# Values estimated by a neural network for materials that may not exist

Calculations on a film of NbPtSi on AlGaN2 (10-10) with ML-r2SCAN with HSE06 band edges (remark: this method failed a lab check) yield a Schottky barrier Φn of 1.78 eV. With ML-r2SCAN with HSE06 band edges, we obtain for GdB2 on AlN(000-1) (remark: this method failed a lab check; 4f levels left out) a Schottky barrier Φn of 1.94 eV. With ML-r2SCAN with HSE06 band edges, we obtain for a film of Zr3Au on β-Ga2O3 (-201) (remark: this method failed a lab check) a Schottky barrier Φn of -0.29 eV. With ML-r2SCAN with HSE06 band edges, we obtain for YSn3 on GaAs(110) (remark: this method failed a lab check) a Schottky barrier Φn of 0.62 eV. Calculations on NiAs on Ga2AsSb(001) with ML-r2SCAN with HSE06 band edges (remark: this method failed a lab check) yield a Schottky barrier Φn of 0.21 eV. With ML-r2SCAN with HSE06 band edges, we obtain for a film of ReSi on InAs (100) (remark: this method failed a lab check) a Schottky barrier Φn of -0.37 eV. Calculations on NiAl on CdZnTe2(001) with ML-r2SCAN with HSE06 band edges (remark: this method failed a lab check) yield a Schottky barrier Φn of 0.67 eV. Calculations on a film of Nb3Rh on CdZnTe2 (110) with ML-r2SCAN with HSE06 band edges (remark: this method failed a lab check) yield a Schottky barrier Φn of 0.45 eV.